Neural-network predictions (not first-principles results).

With ML-DFT-r2SCAN, we obtain for Sc₈Al₃Ga₉PtRh₃ (I-42m) a plasma frequency ω_p of 2.21 eV.
With ML-DFT-r2SCAN, we obtain for LaCd₆O₈ (Fm-3m) a plasma frequency ω_p of 1.84 eV.
Calculations on NbRhIr₄ (Cmmm) with ML-DFT-r2SCAN yield a plasma frequency ω_p of 5.61 eV.
With ML-DFT-r2SCAN, we obtain for TlTa2S4 (P21/m) a plasma frequency ω_p of 2.28 eV.
With ML-DFT-r2SCAN, we obtain for V₄In₅Pd₅Au₆ (P6₃/mcm) a plasma frequency ω_p of 2.33 eV.
Calculations on Zr₃NiAs₄Ru₄ (P4/nmm) with ML-DFT-r2SCAN yield a plasma frequency ω_p of 2.97 eV.
Calculations on NpNi2 (Fd-3m) with ML-DFT-r2SCAN yield a plasma frequency ω_p of 2.54 eV.
With ML-DFT-r2SCAN, we obtain for La₅Cu₂Au (I4/mcm) a plasma frequency ω_p of 2.26 eV.
With ML-DFT-r2SCAN, we obtain for Ti2Fe3Y4 (C2/m) a plasma frequency ω_p of 1.78 eV.
Calculations on Ti₅IrMg₆ (Immm) with ML-DFT-r2SCAN yield a plasma frequency ω_p of 1.85 eV.
Calculations on Ca₂Cd₂Bi₃ (P-6) with ML-r²SCAN+rVV10 yield a plasma frequency ω_p of 1.88 eV.
Calculations on HfRu₆Cu₅ (Immm) with ML-DFT-r2SCAN yield a plasma frequency ω_p of 3.63 eV.
Calculations on Mg₃Zr₆Zn₅In₃ (P2/m) with ML-DFT-r2SCAN yield a plasma frequency ω_p of 2.22 eV.
With ML-r²SCAN+rVV10, we obtain for BaSrTeRuRhSe (P-4m2) a plasma frequency ω_p of 3.42 eV.
With ML-DFT-r2SCAN, we obtain for Tm₂SbN (P4/nmm) a plasma frequency ω_p of 1.38 eV.
Calculations on La7Fe2SiNi4C5 (I4/mmm) with ML-DFT-r2SCAN yield a plasma frequency ω_p of 1.84 eV.
With ML-DFT-r2SCAN, we obtain for Au₅Zn₄Ge (P4/mmm) a plasma frequency ω_p of 7.52 eV.
Calculations on Co₃P₂SO₃ (C2/m) with ML-r²SCAN+rVV10 yield a plasma frequency ω_p of 1.94 eV.
With ML-DFT-r2SCAN, we obtain for Fe₆IrSi (R-3m) a plasma frequency ω_p of 4.80 eV.
With ML-DFT-r2SCAN, we obtain for Hf₃Zn₆Cu₆Sn₅ (P4/nmm) a plasma frequency ω_p of 3.60 eV.
With ML-DFT-r2SCAN, we obtain for BaNi2Si (Pmmn) a plasma frequency ω_p of 3.75 eV.
Calculations on V₆W₅Sc (Immm) with ML-DFT-r2SCAN yield a plasma frequency ω_p of 4.66 eV.
With ML-DFT-r2SCAN, we obtain for BaLa₂In₂ (I4/mmm) a plasma frequency ω_p of 2.26 eV.
With ML-DFT-r2SCAN, we obtain for Ti₂Rh₅Cu (Pbam) a plasma frequency ω_p of 4.34 eV.